Surrogate-model predictions

Q: What does ML-predicted r2SCAN+rVV10 give for the BiOI(001) [P4/nmm]/PbTiO3(100) [P4mm] interface?
A: The work of separation per unit area is 0.47 J/m2.

Q: What does ML-predicted r2SCAN+rVV10 give for the Rb2CaH4(001) [I4/mmm]/InSb(110) [F-43m] interface?
A: The work of separation per unit area is 0.2 J/m2.

Q: What does ML-predicted r2SCAN+rVV10 give for the YMg(111) [Pm-3m]/CaMg2Bi2(10-11) [P-3m1] interface (remark: this method failed a lab check: work of separation)?
A: The work of separation per unit area is 1.31 J/m2.

Q: What does ML-predicted r2SCAN+rVV10 give for the Sc2C(01-11) [P-3m1]/NaTmS2(10-14) [R-3m] interface (remark: this method failed a lab check: work of separation)?
A: The work of separation per unit area is 1.24 J/m2.

Q: What does ML-predicted r2SCAN+rVV10 give for the CsPbF3(110) [Pm-3m]/SiC2N4(110) [Pn-3m] interface?
A: The work of separation per unit area is 0.37 J/m2.

Task: estimate the ML-predicted r2SCAN+rVV10 result for the interface between Ta(110) and SrVO3(110) (remark: this method has passed no lab check, and failed one on pairs that react).
Answer: interface separation energy 2.75 J/m2

Q: What does ML-predicted r2SCAN+rVV10 give for the HgIn(11-20) [R-3m]/Na(100) [Im-3m] interface?
A: The work of separation per unit area is 1.22 J/m2.

Task: estimate the ML-predicted r2SCAN+rVV10 result for the Ni3Se2(01-12) [R32]/NbN(10-10) [P-6m2] interface.
Answer: work of separation per unit area 0.54 J/m2